Machine-learning estimates, not calculations

- R-3m SrSn2As2(0001) on P42/mnm TaO2(101): ML-r²SCAN+rVV10 separation work 0.6 J/m2
- Ti(0001)/InGaP<sub>2</sub>(001) [zincblende (100)] stack: ML-r²SCAN+rVV10 (remark: this method failed a lab check: work of separation) separation work 3.3 J/m2